{"formula": "Fm-3m ScAs(100) on Pnma LaAsTe(001)", "xc": "ML-r²SCAN+rVV10 with HSE06 band edges", "remark": "this method failed a lab check", "electron injection barrier [eV]": 0.25}
{"formula": "C2/c Ta6S(10-1) on Cmc21 Ca3Ti2O7(100)", "xc": "ML-r²SCAN+rVV10 with HSE06 band edges", "remark": "this method failed a lab check", "electron injection barrier [eV]": 0.21}